# Estimates from a network trained on simulations for materials that may not exist (not simulated directly)

According to ML-HSE06, S at the N position (S_N) in B1 AlN (remark: further charges may be stable) has a donor level (+/0) below Ec of 0.4 eV. At the ML-HSE06 level, a missing P atom (v_P) in NiSi₃P₂ (P1) (remark: further charges may be stable) shows a donor level (+/0) below Ec of 0.3 eV. According to ML-r2SCAN with HSE06 band edges, Yb at the Mg position (Yb_Mg) in MgSiAsP (Cc) (remark: further charges may be stable) has a donor level (+/0) below Ec of 0.9 eV. According to ML-HSE06, Ti on Al's site in In3AlN4 (P-43m) (remark: further charges may be stable) has a donor level (+/0) below Ec of 0.0 eV. According to ML-HSE06, K on the O site (K_O) in KOH (Cmc2₁) (remark: further charges may be stable) has a donor level (+/0) below Ec of 1.3 eV. At the ML-r2SCAN with HSE06 band edges level, Cl at the O position (Cl_O) in PrInO₃ (Pnma) (remark: further charges may be stable; 4f levels left out) shows a donor level (+/0) below Ec of 0.0 eV. According to ML-DD-RSH-CAM, a missing F atom (v_F) in Ni₂NF (I4₁/amd) (remark: further charges may be stable) has a donor level (+/0) below Ec of 1.4 eV. At the ML-HSE06 level, Nb at the Hf position (Nb_Hf) in Hf₃Ge₂Se₈ (C2/m) (remark: further charges may be stable) shows a donor level (+/0) below Ec of 0.6 eV. At the ML-r2SCAN+rVV10 with HSE06 band edges level, Al on Mg's site in MgZnSe2 (Cm) (remark: further charges may be stable) shows a donor level (+/0) below Ec of 0.0 eV. According to ML-HSE06, Si at the Al position (Si_Al) in GaAlO₃ (R32) (remark: further charges may be stable) has a donor level (+/0) below Ec of 0.0 eV. According to ML-r2SCAN with HSE06 band edges, F on O's site in Bi3InTa4O16 (P2) (remark: further charges may be stable) has a donor level (+/0) below Ec of 0.5 eV. According to ML-r2SCAN with HSE06 band edges, O at the N position (O_N) in YN (Fm3̄m) (remark: further charges may be stable) has a donor level (+/0) below Ec of 0.0 eV. According to ML-r2SCAN with HSE06 band edges, Al at the Zn position (Al_Zn) in Cu₂ZnSiTe₂S₂ (C2) (remark: further charges may be stable) has a donor level (+/0) below Ec of 0.1 eV. According to ML-DD-RSH-CAM, In at the Zn position (In_Zn) in stannite-type Cu₂ZnSiSe₄ (remark: further charges may be stable) has a donor level (+/0) below Ec of 0.2 eV. At the ML-DD-RSH-CAM level, interstitial O in MgV6Ni3P2O24 (P-3m1) (remark: further charges may be stable) shows a donor level (+/0) below Ec of 2.9 eV. According to ML-r2SCAN with HSE06 band edges, Hf at the Ag position (Hf_Ag) in AgC₃ON₃ (C2/c) (remark: further charges may be stable) has a donor level (+/0) below Ec of 0.9 eV. At the ML-r2SCAN with HSE06 band edges level, Cu at the Zn position (Cu_Zn) in ZnSiP₂ (I4̄2d) (remark: further charges may be stable) shows a donor level (+/0) below Ec of 1.9 eV. At the ML-r2SCAN with HSE06 band edges level, Si on Al's site in K2LiAlH6 (R-3m) (remark: further charges may be stable) shows a donor level (+/0) below Ec of 0.5 eV. At the ML-HSE06 level, Er at the Be position (Er_Be) in Be₂Ge₂AsP₃ (C2) (remark: further charges may be stable; 4f levels left out) shows a donor level (+/0) below Ec of 0.1 eV. According to ML-HSE06, P on Se's site in HgZnSe2 (Pna21) (remark: further charges may be stable) has a donor level (+/0) below Ec of 0.9 eV. According to ML-r2SCAN with HSE06 band edges, C on O's site in TaON (C2/m) (remark: further charges may be stable) has a donor level (+/0) below Ec of 1.5 eV. At the ML-r2SCAN with HSE06 band edges level, Pd on Nb's site in Cd2InNbO6 (P21/c) (remark: further charges may be stable) shows a donor level (+/0) below Ec of 2.9 eV. At the ML-DD-RSH-CAM level, N vacancy in H5PbC10N9 (P21/c) (remark: further charges may be stable) shows a donor level (+/0) below Ec of 2.7 eV. At the ML-HSE06 level, an interstitial H atom (Hᵢ) in Ca₃Ac₂Ge₂S₃O₉ (R3̄m) (remark: further charges may be stable) shows a donor level (+/0) below Ec of 1.6 eV. At the ML-HSE06 level, Al at the Ca position (Al_Ca) in Ca₃BeTe₄Se₃ (Pbcm) (remark: further charges may be stable) shows a donor level (+/0) below Ec of 0.6 eV. At the ML-r2SCAN+rVV10 with HSE06 band edges level, Cd on the Sb site (Cd_Sb) in NaCdSb (P4/nmm) (remark: further charges may be stable) shows a donor level (+/0) below Ec of 0.1 eV. According to ML-HSE06, F at the S position (F_S) in BiRhS (P2₁3) (remark: further charges may be stable) has a donor level (+/0) below Ec of 0.0 eV. At the ML-HSE06 level, Pr at the Cd position (Pr_Cd) in MgCd₇O₈ (P3m1) (remark: further charges may be stable; 4f levels left out) shows a donor level (+/0) below Ec of 0.0 eV. At the ML-HSE06 level, Cr at the Ti position (Cr_Ti) in CaSc₂TiO₆ (R3) (remark: further charges may be stable) shows a donor level (+/0) below Ec of 3.7 eV. According to ML-r2SCAN+rVV10 with HSE06 band edges, Cr at the Si position (Cr_Si) in Ag₂MgSiTe₄ (I4̄2m) (remark: further charges may be stable) has a donor level (+/0) below Ec of 1.5 eV. According to ML-r2SCAN with HSE06 band edges, Pm at the Ca position (Pm_Ca) in Ca₄GeN₄ (P2₁/c) (remark: further charges may be stable; 4f levels left out) has a donor level (+/0) below Ec of 0.0 eV. At the ML-r2SCAN with HSE06 band edges level, Si on Ga's site in Sr3Ga2O6 (I4/mmm) (remark: further charges may be stable) shows a donor level (+/0) below Ec of 0.0 eV.